Rough figures, taken from calculations and perturbed at random

With approximate HSE06, we obtain for the nearest-neighbour configuration of one Cr atom in an interstitial position and Ga occupying one Si site in silicon an equilibrium binding energy at the conduction band's bottom of 0.66 eV.

With approximate HSE06, we obtain for the nearest-neighbour pair of the P-on-C substitution and Ti on the Si sublattice in 4H-SiC a binding energy (positive if they attract) (between neutral defects) of 1.5 eV.